Values estimated by a neural network for known or invented materials.

[ML-DFT-HSE06] a-SiAlTiON (21.1 at.% Si, 14.6 at.% Al, 2.7 at.% Ti, 45.6 at.% O and 16 at.% N) (remark: a learned potential made the glass): predicted electronic band gap taking tail states into account = 3.46 eV
[ML-DFT-HSE06] amorphous titanium silicon yttrium oxide (Si/(Ti+Si+Y) = 0.26, Y/(Ti+Si+Y) = 0.25) (remark: a learned potential made the glass): predicted electronic band gap taking tail states into account = 4.36 eV